Surrogate-model predictions for materials that may not exist.

We ran ML-r²SCAN+U on monoclinic CaFe₃O(SbO₄)₃ [Pc] and found that its modulus of rigidity is 75 GPa.
We ran ML-r²SCAN and HSE06 on monoclinic CaCuAs₂O₇ [P2₁/c] and found that its high-frequency dielectric constant is 3.14.
We ran ML-r²SCAN+rVV10 on the (210) surface of NiTeSe [P213] and found that its vacuum work function is 4.93 eV.
When the neutral copper vacancy (V(Cu)) in orthorhombic intermetallic Cu₂NiIn [Pnma] (Cu-rich conditions) is calculated with ML-r²SCAN, the defect formation energy is 0.39 eV.